Values estimated by a neural network for materials that may not exist:

formula	symmetry	case	functional	result
K2Tm2Cd4Te7S	Cc, monoclinic	temperature: 300 K	ML-r2SCAN+rVV10	κ_lat without phonon-isotope scattering 0.49 W m-1 K-1
In2Te2S	Cc, monoclinic	temperature: 300 K	ML-r2SCAN+rVV10	κ_lat without phonon-isotope scattering 1.93 W m-1 K-1
CaSiPtO5	P21/c, monoclinic	temperature: 300 K	ML-r2SCAN	κ_lat without phonon-isotope scattering 5.0 W m-1 K-1
CuCdAlTe3	Cm, monoclinic	-	ML-r2SCAN	directionally averaged lattice thermal conductivity κ_l at 300 K for a monoisotopic composition (Peierls–Boltzmann equation, r2SCAN) 5.7 W m-1 K-1
Al9O12(AsO4)	P3	at 300 K	ML-r2SCAN	κ_lat without phonon-isotope scattering 14.7 W m-1 K-1
Cs10Na3Ta5Tl2Te20	C2/m	temperature: 300	ML-r2SCAN	directionally averaged lattice thermal conductivity κ_l at 300 K for a monoisotopic composition (Peierls–Boltzmann equation, r2SCAN) 0.240 W m-1 K-1
Na2B2Se7	C2/c	at 300 K	ML-r2SCAN	κ_lat without phonon-isotope scattering 0.81 W m-1 K-1
Tl2PbZrO4	C2/c, monoclinic	temperature: 300 K	ML-r2SCAN+rVV10	κ_lat without phonon-isotope scattering 1.81 W m-1 K-1
NaCrZrS4	P2/m, monoclinic	temperature: 300 K	ML-r2SCAN	κ_lat without phonon-isotope scattering 3.7 W m-1 K-1
Li3MnRhO6	C2, monoclinic	temperature: 300 K	ML-r2SCAN	κ_lat without phonon-isotope scattering 6.1 W m-1 K-1
AgZn2AlSe4	Pna21	at 300 K	ML-r2SCAN+rVV10	κ_lat without phonon-isotope scattering 2.24 W m-1 K-1
NaAgSb2	Pna21, orthorhombic	temperature: 300	ML-r2SCAN	directionally averaged lattice thermal conductivity κ_l at 300 K for a monoisotopic composition (Peierls–Boltzmann equation, r2SCAN) 0.63 W m-1 K-1
Lu2HfS5	C2/m, monoclinic	temperature: 300 K	ML-r2SCAN+rVV10	κ_lat without phonon-isotope scattering 5.7 W m-1 K-1
ZnIn2SeS2O	P1	at 300 K	ML-r2SCAN+rVV10	κ_lat without phonon-isotope scattering 5.4 W m-1 K-1
As2O3	R-3c	at 300 K	ML-r2SCAN	κ_lat without phonon-isotope scattering 3.6 W m-1 K-1
calcium metasilicate (CaSiO3)	P21/c, monoclinic	temperature: 300 K	ML-r2SCAN	κ_lat without phonon-isotope scattering 3.8 W m-1 K-1
BaSnSO6	P312	at 300 K	ML-r2SCAN	κ_lat without phonon-isotope scattering 5.2 W m-1 K-1
Gd3(AlO3)2F3	C2/c, monoclinic	temperature: 300 K	ML-r2SCAN	κ_lat without phonon-isotope scattering 2.22 W m-1 K-1
K2ZnSiS4	Pmn21, orthorhombic	temperature: 300 K	ML-r2SCAN	κ_lat without phonon-isotope scattering 1.16 W m-1 K-1
NdCdSbO	P4/nmm, tetragonal	temperature: 300	ML-r2SCAN	directionally averaged lattice thermal conductivity κ_l at 300 K for a monoisotopic composition (Peierls–Boltzmann equation, r2SCAN) 2.48 W m-1 K-1
Rb2AlGa6AgS12	Fddd, orthorhombic	-	ML-r2SCAN+rVV10	directionally averaged lattice thermal conductivity κ_l at 300 K for a monoisotopic composition (Peierls–Boltzmann equation, r2SCAN) 0.65 W m-1 K-1
Li2Ag2IrO4	P21, monoclinic	temperature: 300 K	ML-r2SCAN	κ_lat without phonon-isotope scattering 2.62 W m-1 K-1
Ga4AlN5	I-4m2	temperature: 300	ML-r2SCAN+rVV10	directionally averaged lattice thermal conductivity κ_l at 300 K for a monoisotopic composition (Peierls–Boltzmann equation, r2SCAN) 152 W m-1 K-1